Approximate values from a learned model for real and hypothetical materials:

ML-r2SCAN with HSE06's shift run on amorphous (GeO2)0.98(ZrO2)0.02 (remark: a learned potential made the glass; this method failed a lab check) finished: predicted Tauc gap energy ET = 4.92 eV
ML-r2SCAN+rVV10 run on calcium indium chloride (Ca2InCl5) (Cmcm) finished: enthalpy of formation = -2.31 eV atom⁻¹
ML-RPBE run on bismuth selenide (Bi4Se5) (P-3m1), (0001) surface finished: N adsorption energy (RPBE) = 2.30 eV
ML-r2SCAN+rVV10 run on amorphous (In2O3)0.267(Al2O3)0.242(SiO2)0.333(Ga2O3)0.158 (remark: a learned potential made the glass) finished: mass density = 4.59 g cm⁻³